Surrogate-model predictions

Crystal; Functional; Remark; Work of separation W_sep [J m⁻²]
Re(0001) in contact with YAlO3(001) (orthorhombic perovskite structure); surrogate r²SCAN+rVV10; this method failed a lab check: a work of adhesion's change between two substrates; 1.74
tetragonal MnAl(201)/rhombohedral Bi2Te3(0001) interface; surrogate r²SCAN+rVV10; this method failed a lab check: work of separation; 1.2
Pnma IrSi(011) on Fm-3m MgS(100); surrogate r²SCAN+rVV10; this method failed a lab check: work of separation; 0.97
cubic Co2MnSi(110)/orthorhombic Nb2B3(010) interface; surrogate r²SCAN+rVV10; -; 4.13
orthorhombic ScAlO3(100)/cubic Ar(100) interface; surrogate r²SCAN+rVV10; -; 0.2
orthorhombic Ge2ON2(110)/orthorhombic antiperovskite Ba3GeO(010) interface; surrogate r²SCAN+rVV10; -; 2.59
Fm-3m ThP(100) on I4/mmm Y2BiO2(001); surrogate r²SCAN+rVV10; -; 1.45
Fm-3m HfC(100) on P63/mmc Tb(10-11); surrogate r²SCAN+rVV10; -; 2.51